Estimated by a model fitted to DFT

ML-estimated r²SCAN+rVV10 run on calcium sulfide (100) (Fm-3m)/gadolinium scandate (001) (Pnma) interface finished: W_sep = 0.89 J/m²
ML-estimated r²SCAN+rVV10 run on TbHg (110) (Pm-3m)/titanium monosilicide (001) (Pnma) interface finished: W_sep = 2.3 J/m²
ML-estimated r²SCAN+rVV10 run on NbIr3 (110) (Pm-3m)/aluminum diboride (0001) (P6/mmm) interface finished: W_sep = 5.69 J/m²
ML-estimated r²SCAN+rVV10 run on HfRu (110) (Pm-3m)/triiron aluminide (100) (Fm-3m) interface finished: W_sep = 3.68 J/m²
ML-estimated r²SCAN+rVV10 run on AgMg (110) deposited on dimolybdenum nitride (100) (remark: this method has passed no lab check, and failed one on pairs that react) finished: W_sep = 2.19 J/m²
ML-estimated r²SCAN+rVV10 run on zinc silicon arsenide (100) (I-42d)/AlInP2 (001) (P-4m2) [zincblende (100)] interface finished: W_sep = 0.83 J/m²
ML-estimated r²SCAN+rVV10 run on CoGa3 (111) (P42/mnm)/Y5Ge3 (0001) (P63/mcm) interface finished: W_sep = 2.66 J/m²
ML-estimated r²SCAN+rVV10 run on Pd3Te2 (010) (Cmcm)/BST50 (110) (I4mm) [perovskite (100)] interface (remark: this method failed a lab check: work of separation) finished: W_sep = 1.03 J/m²
ML-estimated r²SCAN+rVV10 run on yttrium monosilicide (001) (Cmcm)/niobium diboride (0001) (P6/mmm) interface finished: W_sep = 3.22 J/m²
ML-estimated r²SCAN+rVV10 run on ScPt3 (100) (Pm-3m)/Hf5Ge3 (0001) (P63/mcm) interface finished: W_sep = 5.21 J/m²
ML-estimated r²SCAN+rVV10 run on technetium (10-11) (P63/mmc)/Nb3B2 (100) (P4/mbm) interface finished: W_sep = 5.35 J/m²
ML-estimated r²SCAN+rVV10 run on Pnma Ir2Si(010) on I4/mmm NbPd3(001) finished: W_sep = 5.1 J/m²
ML-estimated r²SCAN+rVV10 run on palladium ditelluride (0001) (P-3m1)/Ba2ZrO4 (001) (I4/mmm) interface (remark: this method failed a lab check: work of separation) finished: W_sep = 0.46 J/m²
ML-estimated r²SCAN+rVV10 run on lutetium nitride (100) (Fm-3m)/aluminum arsenide (110) (F-43m) interface finished: W_sep = 0.79 J/m²
ML-estimated r²SCAN+rVV10 run on K2MgH4 (001) (I4/mmm)/InGaN2 (100) (Pmc21) [wurtzite (11-20)] interface finished: W_sep = 1.22 J/m²
ML-estimated r²SCAN+rVV10 run on Cmcm SrSn(001) on Pna21 ZnSiN2(100) (remark: this method failed a lab check: work of separation) finished: W_sep = 1.5 J/m²
ML-estimated r²SCAN+rVV10 run on AgMg(110) on MgB-ended MgB2(10−14) (aluminium diboride structure) (remark: this method has passed no lab check, and failed one on pairs that react) finished: W_sep = 1.94 J/m²
ML-estimated r²SCAN+rVV10 run on Ta2AlC (0001) (P63/mmc)/sodium chloride (100) (Fm-3m) interface (remark: this method failed a lab check: work of separation) finished: W_sep = 0.45 J/m²
ML-estimated r²SCAN+rVV10 run on strontium titanate (100) (Pm-3m)/mercuric fluoride (100) (Fm-3m) interface finished: W_sep = 1.63 J/m²
ML-estimated r²SCAN+rVV10 run on calcium (110) (Fm-3m)/KNdTe2 (10-14) (R-3m) interface (remark: this method failed a lab check: work of separation) finished: W_sep = 0.7 J/m²
ML-estimated r²SCAN+rVV10 run on scandium monosilicide (010) (Cmcm)/tungsten carbide (11-20) (P-6m2) interface finished: W_sep = 2.95 J/m²
ML-estimated r²SCAN+rVV10 run on hafnium (0001) deposited on Si-ended lanthanum oxyorthosilicate (010) (remark: this method failed a lab check: a work of adhesion's change between two substrates) finished: W_sep = 1.66 J/m²
ML-estimated r²SCAN+rVV10 run on hafnium diboride (11-20) (P6/mmm)/LiC (011) (Immm) interface (remark: this method failed a lab check: work of separation) finished: W_sep = 1.95 J/m²
ML-estimated r²SCAN+rVV10 run on beryllium (0001) deposited on Al-ended aluminum diboride (0001) (remark: this method has passed no lab check, and failed one on pairs that react) finished: W_sep = 2.42 J/m²
ML-estimated r²SCAN+rVV10 run on NiMnSb (100) (F-43m)/potassium arsenide (0001) (P63/mmc) interface (remark: this method failed a lab check: work of separation) finished: W_sep = 0.98 J/m²
ML-estimated r²SCAN+rVV10 run on indium (101) deposited on Zr-ended zirconium diboride (0001) (remark: this method has passed no lab check, and failed one on pairs that react) finished: W_sep = 3.03 J/m²
ML-estimated r²SCAN+rVV10 run on Pm-3m Ba3SnO(100) on Pnma Sb2S3(100) (remark: this method failed a lab check: work of separation) finished: W_sep = 1.58 J/m²
ML-estimated r²SCAN+rVV10 run on PrHg (110) (Pm-3m)/AgScO2 (0001) (R-3m) interface (remark: this method failed a lab check: work of separation) finished: W_sep = 2.68 J/m²
ML-estimated r²SCAN+rVV10 run on manganese antimonide (10-11) (P63/mmc)/PtIn2 (111) (Fm-3m) interface finished: W_sep = 1.54 J/m²
ML-estimated r²SCAN+rVV10 run on barium zinc fluoride (010) (Cmc21)/barium magnesium tungstate (100) (Fm-3m) interface finished: W_sep = 0.77 J/m²
ML-estimated r²SCAN+rVV10 run on copper (100) (Fm-3m)/potassium magnesium fluoride (110) (Pm-3m) interface (remark: this method failed a lab check: work of separation) finished: W_sep = 0.51 J/m²
ML-estimated r²SCAN+rVV10 run on P42/mmc PtS(100) on Cmcm CaSO4(100) finished: W_sep = 0.38 J/m²